Machine-learning estimates, not calculations

According to ML-predicted HSE, the V_Ga-Mo_Ga complex in beta-gallium oxide (space group C2/m) has a pairing energy (Fermi level at the host's own trapped hole's level, positive = bound) of -1 eV. At the ML-HSE level, Ba on Al's site next to Ge on Al's site in wurtzite AlN (space group P63mc) shows a pairing energy (Ba_Al^{0} + Ge_Al^{+1} -> (Ba_Al–Ge_Al)^{+1}, positive = bound) of 0.33 eV. At the ML-estimated HSE level, Ge on Mo's site next to interstitial Mo in 2H-MoS2 (space group P63/mmc) shows a pairing energy (Ge_Mo^{-2} + Mo_i^{+2} -> (Ge_Mo–Mo_i)^{0}, positive = bound) of 2.38 eV. At the ML-predicted HSE level, the Sc_Hf-Fe_Zr complex in HZO (HfZrO4) (space group Pc) (ordered arrangement of the alloy atoms) shows a pairing energy (Fermi level at the host's own trapped hole's level, positive = bound) of 0.23 eV. According to surrogate HSE, the Ni_Zn-Ca_Zn complex in sphalerite (zinc sulfide) has a pairing energy (Ca_Zn^{0} + Ni_Zn^{-2} -> (Ca_Zn–Ni_Zn)^{-2}, positive = bound) of 0.06 eV. According to surrogate HSE, P on C's site next to interstitial Fe in 4H-SiC (space group P63mc) has a pairing energy (P_C^{+1} + Fe_i^{+1} -> (P_C–Fe_i)^{+2}, positive = bound) of -0.51 eV. According to ML-HSE, Be on Hf's site next to In on Hf's site in monoclinic HfO2 (space group P21/c) has a pairing energy (Be_Hf^{+1} + In_Hf^{0} -> (Be_Hf–In_Hf)^{+1}, positive = bound) of 1.18 eV. According to ML-HSE, the Fe_i-W_Al complex in corundum (alumina) has a pairing energy (W_Al^{-2} + Fe_i^{0} -> (W_Al–Fe_i)^{-2}, positive = bound) of 1.43 eV. At the estimated HSE level, Ga on O's site next to Ta on Zr's site in monoclinic ZrO2 (space group P21/c) shows a pairing energy (Fermi level at the host's own trapped hole's level, positive = bound) of -0.66 eV. According to ML-HSE, Al on Si's site next to Cu on Si's site in alpha-quartz SiO2 (space group P3221) has a pairing energy (neutral pair from neutral constituents, positive = bound) of 1.1 eV. According to ML-predicted HSE, the Zr_In-Fe_In complex in bixbyite indium oxide (space group Ia-3) has a pairing energy (Fe_In^{+1} + Zr_In^{+1} -> (Fe_In–Zr_In)^{+2}, positive = bound) of -0.18 eV. According to ML-predicted HSE, the C_O-Al_Cu complex in cuprite cuprous oxide has a pairing energy (Al_Cu^{+1} + C_O^{-1} -> (Al_Cu–C_O)^{0}, positive = bound) of 1.9 eV.